Within ML-r²SCAN with hybrid band edges, a La0.8Ti0.2O1.6 gate dielectric on SiGe (remark: a learned potential made the glass; this method failed a lab check) is found to have a conduction-band offset ΔEc (La0.8Ti0.2O1.6 relative to SiGe) of 2.22 eV.
A (310)-oriented surface of strontium cadmium oxide (SrCd2O3) (space group Cmc21) (from the bulk band edges) was studied in ML-r2SCAN, where its IP equals 4.73 eV.